Properties predicted by machine learning

We ran ML-r2SCAN meta-GGA on amorphous 81.7SiO2-16.6Al2O3-1.8La2O3 (mol%) (remark: a learned potential made the glass) and found that its ΔE_form is -2.98 eV/atom. When a-Ge9Sb13Ga13Se65 is calculated with ML-r²SCAN+D3 (remark: a learned potential made the glass), the ΔE_form is -0.30 eV/atom. We ran ML-r2SCAN meta-GGA on amorphous 89.5SiO2-7.2Al2O3-3.3Y2O3 (mol%) (remark: a learned potential made the glass) and found that its ΔE_form is -2.98 eV/atom. We ran ML-r2SCAN meta-GGA on amorphous 66.7SiO2-30Al2O3-3.3Ta2O5 (mol%) (remark: a learned potential made the glass) and found that its ΔE_form is -2.98 eV/atom.